Estimates from a network trained on simulations

According to ML-r2SCAN, NbAl3 on an InGaP2(001) substrate has an interface energy of 0.94 J/m².

At the ML-r2SCAN level, AsP2O7 (space group P1, No. 1) shows a bulk modulus of 53 GPa.

According to ML-PBEsol, the (001) face of LaScGa2 (space group P4/mmm, No. 123) has a work function of 2.58 eV.

According to ML-r2SCAN, La8B4IrAuC (space group P-3m1) has a bulk modulus of 51.5 GPa.

At the ML-r²SCAN+rVV10 level, SnOIH (space group Pnma, No. 62) shows a mean lattice thermal conductivity with one isotope of each element at 300 K by the Boltzmann equation in r2SCAN of 1.19 W/(m K).

At the ML-r2SCAN level, the (001) face of Cs7KCd4O2 (space group P4/nmm, No. 129) shows a surface energy of 0.08 J/m2.

At the ML-r2SCAN level, PtHfS4 (space group R-3m, No. 166) shows a hole mass of 1.08 m_e.

At the ML-r²SCAN with hybrid band edges level, an amorphous Ta0.9Zr0.1O2.45 gate dielectric on 1L MoSe2 (remark: a learned potential made the glass; this method failed a lab check) shows an electron barrier of 0.69 eV.

At the ML-r2SCAN level, amorphous 73.6ZnO–9.9Al2O3–8.8SnO2–7.7ZrO2 (mol%) (remark: a learned potential made the glass) shows a static dielectric constant of 13.1.

At the ML-r²SCAN+rVV10 level, CsRb8CdSb4Au (space group C2/c, No. 15) shows a formation energy of -0.56 eV/atom.

At the ML-r²SCAN+rVV10 level, Ir3Si(101) on BaO(100) (remark: this method failed a lab check) shows a work of separation of 1.34 J/m².

At the ML-HSE06 level, Li2TlGdO4 (space group Fmmm, No. 69) shows an estimated band gap of 2.40 eV.

According to ML-r²SCAN+rVV10, amorphous C37H48N15 (ρ = 2.139 g/cm³) (remark: a learned potential made the glass) has a formation energy of -0.07 eV/atom.

According to ML-r²SCAN+U, Ag2SrMnO4 (space group P2/m, No. 10) (remark: without LO-TO splitting) has a highest zone-center phonon of 631 cm-1.

According to ML-r²SCAN with HSE06's shift, amorphous 76HfO2–24SnO2 (mol%) (remark: a learned potential made the glass; this method failed a lab check) has an estimated Tauc gap of 4.45 eV.

At the ML-r²SCAN+rVV10 with HSE06 band edges level, the SrAg5(10-10)/Ba2ZnN2(001) interface (remark: this method failed a lab check) shows an electron barrier of 0.44 eV.

According to ML-r2SCAN, MgTiN2 (space group R32, No. 155) has a bulk modulus of 213 GPa.

According to ML-HSE06 + spin-orbit coupling, InxGa1−xAs (x = 0.375)/In0.25Ga0.75As0.625Sb0.375 (substrate: InP(001)) (remark: this method failed a lab check) has an electron barrier from the first layer into the second of 0.24 eV.

According to ML-r2SCAN, amorphous SiO2/HfO2 with an oxide layer of 75% Cs and 25% Al (remark: a learned potential made the glass; this method failed a lab check; the HfO2 is largely crystalline) has a threshold shift of -1.750 V.

At the ML-r2SCAN level, amorphous In41S31Se28 (remark: a learned potential made the glass) shows a static dielectric constant of 16.3.

At the ML-r2SCAN level, Ag2MgSiSe3O (space group Pc, No. 7) shows an electronic permittivity by r2SCAN of 5.54.

At the ML-r2SCAN level, Cs4MgP14 (space group P1, No. 1) (temperature: 300) shows a mean lattice thermal conductivity with one isotope of each element at 300 K by the Boltzmann equation in r2SCAN of 0.274 W/(m K).

At the ML-r2SCAN level, Li2Nb4HfV2N8 (space group Pc) shows an estimated band gap of 0.00 eV.

At the ML-r2SCAN level, RhW (space group Amm2, No. 38) shows a resistivity at 300 K of 14.8 μΩ cm.